Machine-learning estimates, not calculations

## diamond cubic Si, B_Si-S_Si pair
ML-estimated HSE06 results
remark: shallow levels aren't counted
transition level above valence band (+1/0): 0.84 eV

## polar orthorhombic HfO2, O on Hf's site next to a vacancy of O
estimated HSE06 results
remark: shallow levels aren't counted
energy of the 0/-2 transition above the valence band top: 3.81 eV

## α-Al2O3, Si_O substitutional defect directly beside Ge at a site normally held by Al
ML-HSE06 results
remark: shallow levels aren't counted
thermodynamic +1/0 level above the valence band: 3.44 eV

## bulk hexagonal BN, complex of beryllium at a boron site and titanium substituting for boron
surrogate HSE06 results
remark: shallow levels aren't counted
0/-1 thermodynamic level (from VBM): 3.96 eV